Properties predicted by machine learning for materials that may not exist (not simulated directly).

Mg4GeB4N (P6_3/mmc); ML-DFT-r2SCAN; phonon-limited resistivity at 300 K 19.7 μΩ cm
SrTi0.25Sn0.75O3/Na0.5K0.5TaO3 interface, coherently strained to (001)-oriented GdScO3; an ML model of a dielectric-dependent hybrid + SOC (remark: this method failed a lab check); electron barrier from the first layer into the second -1.19 eV
Sr2La2MgTi3O12 (P1); ML-r²SCANh; predicted band gap 3.53 eV
glassy 49TiO2–46.9ZrO2–4.2Al2O3 (mol%); ML-r²SCAN+rVV10 (remark: a learned potential made the glass); formation energy -3.47 eV/atom
Sr2Mg3ZnSn4 intermetallic (P-4m2); ML-DFT-r2SCAN; predicted band gap 0.00 eV
Pd (P6_3/mmc), dilute Sn impurity; ML-DFT-r2SCAN; heat of solution from its element -1.95 eV
GaP(110)/cubic CsPbBr3(110) interface; ML-r²SCAN+rVV10 with HSE06 band edges; valence offset (film less substrate) -0.12 eV
tungsten tantalum nitride (W6Ta2N) (P-31m), (10-10) surface; ML-DFT-r2SCAN; surface energy 3.32 J/m²